ML-r2SCAN meta-GGA gives orthorhombic In$_{2}$FeMg (Cmcm) a highest plasma frequency of 4.07 eV.

ML-r2SCAN+rVV10 predicts that P4$_{2}$/mnm IrO$_{2}$(100)/Ia-3 Dy$_{2}$O$_{3}$(110) has an interface dipole of 2.56 eV.